Surrogate-model predictions

We ran ML-HSE06 on Ca on Hf's site next to interstitial H in HfO2 (Pca21) and found that its binding energy associated with Ca_Hf(0) + H_i(+1) + h⁺ → Ca_Hf–H_i(+2) is 0.54 eV.
We ran ML-HSE06 on Mg on the C sublattice in the first coordination shell of substitutional Ge on the Si site in 4H-SiC (remark: shallow levels aren't counted) and found that its distance of the -1/-2 level below the conduction band is 1.05 eV.